Estimates, from a fitted model

Columns: ML-estimated thermal conductivity [W/(m K)]; ML-estimated Debye temperature [kelvin]; ML-estimated point of fusion [K]
S7Sm2Zr2 (Fd-3m) 1.0 317 1776
Mn0.65Sn0.02Ge1.05Bi1.99Te5 0.8 160 836
Ba2TeH6 2.4 216 1007
Zr3Ni3As4 4.5 383 1820
KPr(WO4)2 2.5 313 1588
Na4Ti3Al2O11 2.5 547 1478
SrMgGeO4 2.7 451 1869
MnI3 1.0 127 716